Neural-network predictions for known or invented materials.

crystal & symmetry & system & functional & remark & result \\
\hline
AlTaO4 & C2/m & Si on Al's site, in the growth that favours it most & ML-r2SCAN with HSE06 band edges & further charges may be stable & energy of defect formation with the Fermi level at the gap centre -0.46 eV \\
tetragonal Ga$_2$AsP(112) [zincblende (110)]/tetragonal Mo$_5$Ge$_3$(100) junction & - & - & ML-r2SCAN+rVV10 & this method failed a lab check & work of separation 1.87 J/m² \\
PrPa$_2$O$_6$ & Immm, #71 & - & ML-DFT (r2SCAN) & - & ΔH$_f$ -3.89 eV atom⁻¹ \\
CrAlPt$_6$(112) surface & P4/mmm, #123 & - & ML-RPBE & - & RPBE-calculated carbon adsorption energy ΔE_C* 2.34 eV \\
Tl3NbSe4 & I-43m & (110) surface & ML-DFT (r2SCAN) & - & VBM depth below vacuum 5.42 eV \\
Tl3Mo2O12 & P21 & - & ML-DFT (r2SCAN) & - & bulk modulus 40.1 GPa \\
a-As$_{0.16}$Sb$_{0.04}$Te$_{0.58}$Se$_{0.22}$ & - & - & ML-hybrid DFT (HSE06) & a learned potential made the glass & estimated energy gap excluding band tails 1.34 eV \\
Sn3TeS2 & P-1 & - & ML-DFT (r2SCAN) & - & estimated bandgap energy 0.72 eV \\